{"formula": "1L gallium selenide/cobalt (10-10) interface", "xc": "ML-r2SCAN+rVV10 with HSE06 band edges", "remark": "this method failed a lab check", "n-type Schottky barrier height [eV]": 0.76}